| formula | space group | system | functional | remark | result |
|---|---|---|---|---|---|
| MgTl2Te2Se2 | C2 | - | ML-r2SCAN+rVV10 | without LO-TO splitting | highest optical phonon frequency at Γ 272 cm-1 |
| Ag2CuGeSe4 | No. 82 | - | ML-DFT (r2SCAN) | - | ΔH_f -0.23 eV/atom |
| GaN(10-10) contacted by HfGe2 | - | - | ML-r2SCAN with HSE06 band edges | this method failed a lab check | barrier height Φ_Bn 0.59 eV |
| interface between a-Mg2Nd2O5 and Ge7Sn | - | - | ML-r2SCAN with hybrid band edges | a learned potential made the glass; this method failed a lab check; 4f levels left out | conduction band offset (insulator relative to the semiconductor) 3.01 eV |
| Ba0.26Te0.58Se0.16 glass | - | - | ML-r2SCAN+rVV10 | a learned potential made the glass | formation energy E_f -0.72 eV/atom |
| P4/nmm SnO(001) on Fd-3m Si(111), fit 2 | - | - | ML-r2SCAN+rVV10 with HSE06 band edges | - | valence band lineup (film measured from the substrate) 0.33 eV |
| TaP(101)/Sr3GeO(110) [Imma] stack | - | - | ML-r2SCAN+rVV10 with HSE06 band edges | this method failed a lab check | barrier height Φ_Bn 0.56 eV |
| Cs3Mg2Cu3I3Cl7 | P3m1 | - | ML-DFT (r2SCAN) | - | modulus of rigidity (G) 9.4 GPa |
| Al6(BSe3)5F3 | No. 176 | - | ML-DFT (r2SCAN) | - | effective hole mass 1.71 m_e |
| silicon-nitrogen-hydrogen glass (54 at.% Si, 25 at.% N and 21 at.% H, density 2.098 g/cm³) | - | - | ML-r2SCAN+rVV10 | a learned potential made the glass | formation energy E_f -0.33 eV/atom |
| Ca6ScRe9 | Pc | - | ML-r2SCAN+rVV10 | - | B_0 87 GPa |
| (111)-oriented Ru3Ta2B2 surface | No. 65 | - | ML-DFT (r2SCAN) | - | E_vac − E_F 4.65 eV |
| CrVO3 | No. 11 | - | ML-r2SCAN+U and HSE06 | - | static dielectric constant 10.8 |
| ordered KIn0.5Ga0.5Br2 | No. 132 | - | ML-r2SCAN+rVV10 | - | effective hole mass 0.40 m_e |
| (10-12)-oriented Ra3(ScO3)As surface | No. 194 | - | ML-r2SCAN+rVV10 | - | specific surface energy 0.73 J m-2 |
| film of ZrSe3(001) on Rb2Se3(110) | - | - | ML-r2SCAN+rVV10 | this method failed a lab check | work of interfacial separation 0.25 J m-2 |
| ZrTaN3 | No. 161 | temperature: 300 K | ML-DFT (r2SCAN) | - | κ_L (isotopically pure) 10.4 W/m·K |
| CaTi2MoO8 | C2/m | - | ML-DFT (r2SCAN) | - | effective hole mass 1.99 m_e |
| ordered Na1.5Li1.5FeO3 | No. 8 | - | ML-r2SCAN+U | without LO-TO splitting | highest optical phonon frequency at Γ 725 cm-1 |
| Sr2Pd3FAs4 | No. 115 | - | ML-DFT (r2SCAN) | - | modulus of rigidity (G) 27.4 GPa |
| Gd2MgO4 | Pnma | - | ML-DFT (r2SCAN) | without LO-TO splitting | highest optical phonon frequency at Γ 731 cm-1 |
| MgTiO3 (magnesium titanate) | No. 161 | Ag-for-Mg substitution, growth conditions most conducive to defect formation | ML-r2SCAN with HSE06 band edges | further charges may be stable | defect formation energy E^f for a mid-gap Fermi level 1.84 eV |
| Ca3GeSe2S2 | No. 38 | - | ML-GW (G₀W₀@r2SCAN) | - | estimated E_gap 1.58 eV |
| Bi(0001) in contact with OsO2(110) | - | - | ML-r2SCAN+rVV10 | this method failed a lab check | work of separation (WoS) 1.20 J m-2 |